Estimates, from a fitted model

Columns: ML-estimated volume per atom [Å³]; ML-estimated fusion temperature [K]; ML-estimated Vickers hardness [GPa]; ML-estimated formation energy [eV/atom]; ML-estimated thermal conductivity [W/(cm K)]
Fe6Ti2F (space group P-62m), 12.3 1613 8.0 -0.58 0.117
Sr1.4Ba0.6B5HO10, 11.1 1206 5.2 -2.77 0.0208
Ho2Co7Se3, 15.1 1484 5.1 -0.62 0.0429
Gd5O10S2Br3, 16.8 1648 3.63 -2.90 0.0189
W2CuDyO8, 12.5 1495 6.2 -2.40 0.0204
PdTeO4, 12.6 1090 7.0 -0.90 0.094
SnLi2SrSe4, 25 1204 1.81 -1.28 0.0142
W3ZrNa2O12, 12.2 1411 4.88 -2.54 0.0242
Sb2H5C2NO6, 11.3 569 1.62 -0.94 0.0111
KSm0.1Gd0.9Se2, 29 1673 1.47 -1.97 0.0189
In9Rh2, 22 754 2.18 -0.28 0.183
CdSbH5C5N6O, 13.9 448 1.51 0.05 0.0134
N2W6S19, 23 826 2.43 -0.36 0.0377
CuPbDy, 22 1511 2.92 -0.47 0.0295
CsC2N3 (space group Pbcm), 19.7 598 1.74 -0.14 0.0277
RbIF2, 24 574 0.79 -1.95 0.0096
Li3YbMo3O12 (space group Cc), 13.8 1319 4.94 -2.46 0.0217
Ba2Bi5HO10, 17.4 1131 2.89 -1.67 0.0088
Ba4MnFe2S6F4, 21 1437 2.69 -2.38 0.0167
V2GaMgNaO11, 14.0 1035 4.94 -2.00 0.0209
Mg2CsBO3F2, 14.9 1360 5.2 -3.12 0.0259
Cs2OsCl6 (caesium hexachloroosmate(IV)), 30 762 1.11 -1.49 0.0075
Rb3Si4Au, 31 1000 2.05 -0.21 0.0116
Ag3CN2.85P0.15SO6, 13.9 548 1.35 -0.50 0.0058
GaLi2B5O10, 9.4 1118 7.7 -2.60 0.0373
HfTe6S6, 27 833 1.45 -0.32 0.0101
AlTl2LiF6, 14.0 878 2.18 -2.91 0.0113
CuCa2MgGe2, 22 1281 4.24 -0.55 0.080
CePd5Pt (space group Pnma), 16.7 1720 3.46 -0.52 0.231
BaAsH4O5F, 11.7 793 1.66 -1.78 0.0112
PbNi2Zr, 15.9 1597 3.78 -0.43 0.099
CuScSCl2, 21 1057 2.12 -1.71 0.0177